According to ML-r2SCAN with HSE06 band edges, ScPd₃ on top of β-Ga₂O₃(2̄01) (remark: this method failed a lab check) has an n-type Schottky barrier of -0.08 eV.
At the ML-r2SCAN level, the (110) surface plane of RuSr₂IO₆ in #31 shows an ionisation energy of 4.03 eV.
According to ML-GW (G0W0 from r2SCAN), AgAsS₃ in #12 has an estimated band gap Eg of 1.57 eV.
At the ML-r2SCAN level, CoNb₁₅B₁₆ in #35 shows a compression modulus of 271 GPa.
At the ML-HSE06 on a learned potential's paths level, migration of the Be interstitial in Be₂BaTe₅P₅ in #4 (ion charge: 2, path: the easiest) shows a diffusion barrier of 0.54 eV.
At the ML-HSE06 level, Zr₂ThSr₃N₆ in #12 shows an estimated band gap Eg of 1.30 eV.
At the ML-r2SCAN+U and HSE06 level, Ni₃MnTiHfTeO₁₁ in #2 shows a high-frequency dielectric constant ε∞ of 4.54.
According to an ML model of a dielectric-dependent hybrid + SOC, the BaGe₀.₅Ti₀.₅O₃/LaLu₀.₂₅Al₀.₇₅O₃ heterojunction grown on Ba₀.₅Sr₀.₅TiO₃(001) (remark: this method failed a lab check) has a hole barrier from BaTi₀.₅Ge₀.₅O₃ into LaAl₀.₇₅Lu₀.₂₅O₃ of -0.17 eV.
At the ML-r2SCAN+rVV10 with HSE06 band edges level, Se on the Mn site in ZnMnSe₂ in #31 (at the chemical potential limit most favorable to the defect) (remark: further charges may be stable) shows a formation energy with the Fermi level at midgap of 1.57 eV.
At the ML-r2SCAN+rVV10 level, the WSi₂N₄ monolayer/AuAl₂(111) interface shows an ideal work of separation (unrelaxed) of 0.30 J/m^2.
According to ML-r2SCAN+rVV10 with HSE06 band edges, tetragonal CuAl₂(211) on top of cubic InP(110) (remark: this method failed a lab check) has an n-type Schottky barrier of 0.31 eV.
According to ML-r2SCAN, potassium chlorite in #44 (remark: without LO-TO splitting) has a highest-frequency Γ mode without LO–TO splitting of 871 cm-1.
According to ML-r2SCAN, the (101) surface of ZrNb2W in Immm has a surface energy σ of 2.43 J/m^2.
At the ML-HSE06 level, cadmium bromide in #166 shows a high-frequency dielectric constant ε∞ of 3.73.
At the ML-r2SCAN level, the (11-26) surface of ZrTi2Fe6Co6Ni3 in R3m shows a work function of 4.16 eV.
At the ML-r2SCAN level, the neutral Ni vacancy in GaBeNiSe₃ in #9 (under nickel-rich conditions) shows an E_form of 0.41 eV.
According to ML-r2SCAN, amorphous H52N13Si16B19 at 1.552 g/cm³ (remark: a learned potential made the glass) has an εs of 5.03.
According to ML-r2SCAN+rVV10 with HSE06 band edges, the cubic Ar(110)/tetragonal CuAlS₂(101) heterojunction has a hole barrier from Ar into CuAlS₂ of -5.12 eV.
At the ML-r2SCAN+rVV10 level, amorphous silicon bismuth oxynitride (Bi/(Si+Bi) = 0.09, N/(N+O) = 0.36) (remark: a learned potential made the glass) shows a Young's modulus of elasticity of 117 GPa.
According to ML-r2SCAN+rVV10 with HSE06 band edges, α-Co₂Si(100) on top of orthorhombic Si₂N₂O(110) (remark: this method failed a lab check) has an n-type Schottky barrier of 4.10 eV.
At the ML-r2SCAN+rVV10 level, the GaSe monolayer/ZrSiS interface shows an ideal work of separation (unrelaxed) of 0.27 J/m^2.
According to ML-r2SCAN+rVV10 with HSE06 band edges, orthorhombic CaAg(111) on top of rhombohedral NaScO₂(0001) (remark: this method failed a lab check) has an n-type Schottky barrier of 2.81 eV.
According to ML-r2SCAN+U+rVV10, V₂ZrO₅ in #14 has a compression modulus of 207 GPa.
According to ML-r2SCAN with HSE06 band edges, a F substitutional on O in Sc₂Ni₂O₇ in #227 (remark: further charges may be stable) has a (0/+1) thermodynamic transition level above the valence band edge of 1.58 eV.